Estimated by a model fitted to DFT

Formula; Space group; System; Theory; Result
4H-SiC; -; Cl on C's site next to Cl on Si's site; estimated HSE06; equilibrium binding energy at the valence band's top -2 eV
m-HfO2; -; As on O's site next to Ta on Hf's site; ML-estimated HSE06; binding energy, neutral complex from neutral partners 2.91 eV
bixbyite In2O3; Ia-3; carbon replacing an oxygen atom paired with an extra, interstitial oxygen atom; ML-HSE06; equilibrium binding energy at mid-gap 2.93 eV
β-Si3N4; -; C on Si's site next to Zr on Si's site; ML-HSE06; defect-pair binding energy for C_Si(0) + Zr_Si(0) → C_Si–Zr_Si(0) 0.73 eV
HfZrO4; Pc; first-neighbour pair formed by substitutional Li on the Zr site and W substituting for Zr, an ordered alloy; ML-HSE06; charge-neutral pair binding energy 4.75 eV
β-Ga2O3; -; Sr on Ga's site next to a vacancy of Ga; surrogate HSE06; binding energy (positive if they attract) (Sr_Ga(0) + v_Ga(+1) → Sr_Ga–v_Ga(+1)) 1.93 eV
ZrSiO4; I41/amd; 1NN complex of the Zr vacancy with an empty Zr lattice site; surrogate HSE06; association energy for v_Zr(-4) + v_Zr(-4) → v_Zr–v_Zr(-8) -2.66 eV
HfSiO4; I41/amd; Be_Hf-Na_Hf complex; ML-HSE06; binding energy (positive if they attract) (between neutral defects) 1.63 eV
diamond cubic Si; Fd-3m; Bi on the Si sublattice and Li at an interstitial site side by side; estimated HSE06; pair binding energy at total charge +2 -0.36 eV
MgO; Fm-3m; Mg vacancy adjacent to Cl at a site normally held by O; surrogate HSE06; defect-pair binding energy for Cl_O(+1) + v_Mg(0) → Cl_O–v_Mg(+1) 1.82 eV
orthorhombic Si2N2O; -; Fe interstitial paired with substitutional Al on the Si site at nearest-neighbour distance; ML-predicted HSE06; binding energy (positive if they attract) (Al_Si(0) + Fe_i(+1) → Al_Si–Fe_i(+1)) 1.78 eV
diamond-cubic Ge; -; Al_Ge substitutional defect immediately neighbouring a single Cu interstitial; ML-estimated HSE06; binding energy of the neutral pair 1.17 eV
α-quartz SiO2; -; Sc substituting for Si paired with a Cr atom at an interstitial site; estimated HSE06; binding energy of the 0 complex 1.56 eV
monoclinic ZrO2; P21/c; single Ni interstitial with substitutional Ge on the Zr site as its nearest neighbour; surrogate HSE06; binding energy associated with Ge_Zr(0) + Ni_i(0) → Ge_Zr–Ni_i(0) 0.96 eV
InGaZnO4; P2/m; Nb on the Zn sublattice and a single Si atom replacing In on neighbouring sites, an ordered alloy; ML-predicted HSE06; binding energy of the +3 complex -0.31 eV
zinc-blende InP; -; As on In's site next to Cd on In's site; ML-predicted HSE06; reaction energy gain for As_In(0) + Cd_In(-1) → As_In–Cd_In(-1) 0.1 eV
quartz-type GeO2; -; nearest-neighbour pair of the P-on-Ge substitution and a single Nb atom replacing Ge; ML-HSE06; equilibrium binding energy at mid-gap -0.39 eV
rutile TiO2; -; Te_O substitution next to an extra, interstitial Ti atom; estimated HSE06; complex binding energy, Te_O(0) + Ti_i(0) → Te_O–Ti_i(0) 0.33 eV
wurtzite AlN; P63mc; Ga substituting for Al beside a Cl atom occupying a N site; ML-estimated HSE06; binding energy of the +2 complex 0.13 eV
zinc-blende GaP; -; single Be interstitial with substitutional Ti on the Ga site as its nearest neighbour; estimated HSE06; pair binding energy (Ti_Ga(0) + Be_i(+1) → Ti_Ga–Be_i(+1)) 1.05 eV
alpha-SnO; P4/nmm; nearest-neighbour pair of In at a site normally held by Sn and a single Sb atom replacing Sn; ML-HSE06; E_B (neutral) 0.85 eV
c-BN; -; 1NN complex of Sc at a site normally held by B with substitutional F on the N site; ML-predicted HSE06; binding energy (attraction positive) for F_N(+1) + Sc_B(0) → F_N–Sc_B(+1) 1.58 eV
zinc-blende GaAs; -; Re_Ga-V_As pair; ML-HSE06; binding energy, neutral complex from neutral partners 1.27 eV
corundum (Al2O3); -; Cu on Al's site next to Zr on Al's site; ML-HSE06; stabilization energy of the pair in Cu_Al(+1) + Zr_Al(+1) → Cu_Al–Zr_Al(+2) -0.08 eV
wurtzite GaN; -; Be_Ga-Cl_N complex; ML-HSE06; binding energy (positive if they attract) (Fermi level at the valence band's top) 1.58 eV
antiferrodistortive SrTiO3; -; defect pair of the vanadium interstitial and a C dopant on an O site; ML-HSE06; binding energy of the complex (> 0 is attractive) for C_O[0] + vanadium_i[2+] → (C_O-vanadium_i)[2+] 0.84 eV
hexagonal La2O3; -; 1NN complex of Sb occupying one La site with Sr occupying one La site; ML-estimated HSE06; equilibrium binding energy at the conduction band's bottom -0.08 eV
wurtzite ZnO; -; C_O substitution beside boron on the zinc site; ML-HSE06; binding energy for B_Zn(+1) + C_O(+4) → B_Zn–C_O(+5) 0.36 eV
In0.5Ga0.5As, with In and Ga in alternate (001) planes (the real alloy is mostly random); -; extra K atom between lattice sites paired with an extra K atom between lattice sites at nearest-neighbour distance; ML-predicted HSE06; binding energy (positive if they attract) (K_i(+1) + K_i(+1) → K_i–K_i(+2)) -0.28 eV
tungstenite (WS2); P63/mmc; single Ta atom replacing W next to Ga occupying one S site; ML-estimated HSE06; binding energy with pair and constituents neutral 0.92 eV
sphalerite ZnSe; -; Si at a Se site beside Al in place of one Zn atom; ML-estimated HSE06; binding energy (Fermi level at the conduction band's bottom) 1.22 eV
diamond; -; nearest-neighbor pair of a sodium atom at an interstitial site and a copper atom at an interstitial site; estimated HSE06; stabilization energy of the pair in Cu_i(+1) + Na_i(+1) → Cu_i–Na_i(+2) -0.7 eV